Estimates for ideal, clean interfaces

a Tl(0001) coating on Ru-terminated RuSi(111) was studied in surrogate r2SCAN+rVV10 (remark: this method has passed no lab check, and failed one on pairs that react), where its work of separation equals 1.86 J/m^2.
Within surrogate r2SCAN+rVV10, a film of cubic MgSe(100) on cubic ScAuSn(110) is found to have a work of separation of 0.83 J/m^2.
R-3m NaErS2(10-11) on Fm-3m Mg2Ge(111) was studied in surrogate r2SCAN+rVV10, where its work of separation equals 0.75 J/m^2.
Within surrogate r2SCAN+rVV10, Im-3m Cr(110) on P4mm BaTiO3(210) (remark: this method failed a lab check: work of separation) is found to have a work of separation of 2.17 J/m^2.
Within surrogate r2SCAN+rVV10, I4/mmm Gd2BiO2(001) on Pna21 ZnCl2(100) (remark: this method failed a lab check: work of separation) is found to have a work of separation of 2.1 J/m^2.
P4/nmm ZrS(001) on P21/m ZrSe3(001) was studied in surrogate r2SCAN+rVV10 (remark: this method failed a lab check: work of separation), where its work of separation equals 1.04 J/m^2.
a film of L12 ThRh3(110) on cubic C(110) was studied in surrogate r2SCAN+rVV10 (remark: this method failed a lab check: work of separation), where its work of separation equals 4.73 J/m^2.
Zn(0001) on V-ended SrVO3(001) (cubic perovskite structure) was studied in surrogate r2SCAN+rVV10 (remark: this method has passed no lab check, and failed one on pairs that react), where its work of separation equals 0.82 J/m^2.
Within surrogate r2SCAN+rVV10, a film of rhombohedral B13C2(0001) on face-centered cubic Ac(100) is found to have a work of separation of 2.96 J/m^2.
a film of cubic Fe(100) on tetragonal Pt2Si(101) was studied in surrogate r2SCAN+rVV10, where its work of separation equals 3.24 J/m^2.
P21/m Nb2Se3(10-1) on I41md NbAs(001) was studied in surrogate r2SCAN+rVV10, where its work of separation equals 2.57 J/m^2.
Fd-3m TiW(111) [bcc (111)] on P63mc AlN(0001)A was studied in surrogate r2SCAN+rVV10 (remark: this method failed a lab check: work of separation), where its work of separation equals 4.61 J/m^2.
Pm-3m TbHg(110) on I4/mcm Ta5Si3(101) was studied in surrogate r2SCAN+rVV10, where its work of separation equals 2.86 J/m^2.
Within surrogate r2SCAN+rVV10, Im-3m Cs(111) on P6322 BaAl2O4(0001) (remark: this method failed a lab check: work of separation) is found to have a work of separation of 0.63 J/m^2.
Within surrogate r2SCAN+rVV10, a film of hexagonal K3Bi(0001) on orthorhombic LaAsTe(100) is found to have a work of separation of 1.09 J/m^2.
P-62m Pd2Si(11-21) on I-42d CdSnAs2(110) was studied in surrogate r2SCAN+rVV10 (remark: this method failed a lab check: work of separation), where its work of separation equals 1.41 J/m^2.
a film of hexagonal NbB2(10-11) on cubic FeCo(110) was studied in surrogate r2SCAN+rVV10, where its work of separation equals 4.01 J/m^2.
a Rh(111) coating on CaMoO4(112) was studied in surrogate r2SCAN+rVV10 (remark: this method failed a lab check: a work of adhesion's change between two substrates), where its work of separation equals 0.81 J/m^2.
Within surrogate r2SCAN+rVV10, a film of tetragonal RbAlF4(001) on HfO2(001) (Pbca) is found to have a work of separation of 0.28 J/m^2.
Within surrogate r2SCAN+rVV10, a film of orthorhombic NiSi(011) on orthorhombic TiGe2(111) is found to have a work of separation of 2.42 J/m^2.
a film of face-centered cubic Rh(100) on cubic TiN(100) was studied in surrogate r2SCAN+rVV10, where its work of separation equals 3.05 J/m^2.
Within surrogate r2SCAN+rVV10, a film of cubic ScPt3(110) on rhombohedral Sr2NBr(10-14) (remark: this method failed a lab check: work of separation) is found to have a work of separation of 2.03 J/m^2.
Within surrogate r2SCAN+rVV10, a film of tetragonal Nb5Te4(100) on rhombohedral Ni3C(01-12) is found to have a work of separation of 1.91 J/m^2.
P42/mnm ZnSb2O6(101) on R-3m NaTlO2(10-14) was studied in surrogate r2SCAN+rVV10, where its work of separation equals 0.74 J/m^2.